Formula; Space group; Functional; RI (long-wavelength limit)
monoclinic C4H6CdO2S4; C2/c; ML-r2SCAN+rVV10 shifted to the HSE06 gap; 2.0